Calculated results with some random noise added

{"compound": "o-hafnium(IV) oxide", "space_group": "Pca21", "system": "(Si_{Hf}–V_{O}) defect complex", "method": "approximate HSE06", "(4-/3-) CTL above the VBM [eV]": 5.07}
{"compound": "α-aluminum(III) oxide", "system": "(Ca_{Al}–La_{Al}) defect complex", "method": "approximate HSE06", "binding energy for Ca_{Al}^× + La_{Al}^× → (Ca_{Al}–La_{Al})^× (positive means attraction) [eV]": 0.71}